Rough figures, taken from calculations and perturbed at random

Compound	Space group	Case	Theory	Remark	Result
ZrSiO4	I41/amd	In(i)(+3), zircon-type	approximate r2SCAN	-	long-range migration barrier (along [0 0 1]) 0.42 eV
InGaZnO4	P2/m	Be in interstitial configuration in the +2 charge state, ordered crystalline	approximate r2SCAN	-	migration barrier (along [0 1 0]) 1.31 eV
Al2O3	C2/m	migration of interstitial zinc, θ-phase, charge +2	approximate HSE06	-	energy barrier for diffusion (excluding formation) (along [0 1 0]) 1.06 eV
ZrN	-	Pt substituting Zr and migrating via a Zr vacancy, rock-salt	approximate r2SCAN	-	kinetic barrier to long-range diffusion (in all three dimensions) 3.47 eV
rock-salt MgO	-	F_int, q = -1	approximate HSE06	-	rate-limiting migration barrier (in all three dimensions) 0.85 eV
WSe2	-	Sn_i in charge state +2, bulk 2H	approximate r2SCAN	r2SCAN's barrier changed by -0.26 eV from the smaller supercell to the larger, so it may not be converged in the cell's size	activation energy for migration (within the (0 0 1) plane) 0.97 eV
C	Fd-3m	interstitial Cr atom with charge 0, diamond-cubic	approximate r2SCAN	At the highest saddle the closed shell isn't the lowest electronic state	energy barrier for diffusion (excluding formation) (in all three dimensions) 3.51 eV
gallium phosphide	-	interstitial vanadium diffusion, q = +2, unpaired electrons: 3	approximate DFT-HSE06	-	barrier to long-range migration in three dimensions 1.47 eV